Machine-learning estimates for real and hypothetical materials (not first-principles results)

| Crystal | Space group | Theory | Remark | Result |
|---|---|---|---|---|
| Ni(111) on Ru-ended RuSi(111) (caesium chloride structure) | - | ML-r²SCAN+rVV10 | this method failed a lab check | W_sep 3.8 J m⁻² |
| BaAg2P2 | I4/mmm, #139 | ML-DFT (r2SCAN) | - | shear modulus 34 GPa |